Every entry in this file is a machine-learned estimate of what the listed functional would return, not a calculated or measured result. Some random noise has been added.

Modelling fluorite-type NiSi2(110) coated with Au(111), with Al at a dose of 1.2e15 cm^-2 at the boundary (remark: not checked against measurements) with ML-r2SCAN meta-GGA, one finds that the relaxed separation work is 2.0 J/m2.
The short answer is that the ML-r2SCAN+rVV10 relaxed interfacial work of separation for the Ag(111)/pseudobrookite-type Ta3N5(110) stack with 1.2e15 S atoms per square centimetre between the layers (remark: this method failed its lab check) is 0.8 J/m2.
Estimated relaxed work of separation (cost per unit area of detaching the film, with the impurity on the more favourable face) for the Ta(110)-on-MoSi-terminated A15-type Mo3Si(001) interface carrying 12.6 atoms of Cl per square nanometre (remark: not checked against measurements) (ML-r2SCAN meta-GGA): about 0.71 J/m2.
Within ML-r2SCAN meta-GGA, the work of separation for Ti-terminated aluminium diboride-type TiB2(0001) coated with Al(111), with an amount of P equivalent to 2/3 ML at the boundary (remark: not checked against measurements) comes to 1.5 J/m2.
